Approximate values from a learned model for possibly hypothetical materials.

Ti₂Ca₃O₇ (space group Cmc2₁) | ML-r²SCAN | estimated logarithmic volume derivative of the minimum direct bandgap: -1.4 eV
Mo₃WTe₆Se₂ (space group P6̄m2) | ML-r2SCAN+rVV10 | estimated logarithmic volume derivative of the minimum direct bandgap: -1.9 eV
LiCrW2O8 (space group C2/c) | ML-r2SCAN+U | estimated logarithmic volume derivative of the minimum direct bandgap: 1.0 eV
GaCoCuH₆ (space group P3̄1c) | ML-r2SCAN+U | estimated logarithmic volume derivative of the minimum direct bandgap: 1.2 eV